A fitted model's guesses for real and hypothetical materials (not simulated directly)

[ML-r2SCAN+rVV10 with HSE06 band edges] Ge₂Se₅ (I4₁/acd), selenium self-interstitial, in the growth that favours it most (remark: further charges may be stable): defect formation energy at mid-gap = 0.87 eV
[ML-r2SCAN with HSE06 band edges] Sr₂TaN₃ (C2/c), substitutional lithium impurity at the strontium site, in the growth that favours it most (remark: further charges may be stable): defect formation energy at mid-gap = 1.17 eV
[ML-r2SCAN with HSE06 band edges] GaAl₃N₄ (Cm), substitutional polonium impurity at the nitrogen site, in the growth that favours it most (remark: further charges may be stable): defect formation energy at mid-gap = 6.94 eV
[ML-r2SCAN with HSE06 band edges] Ba₃(GaO₃)₂ (R3̄c), substitutional platinum impurity at the gallium site, in the growth that favours it most (remark: further charges may be stable): defect formation energy at mid-gap = 1.11 eV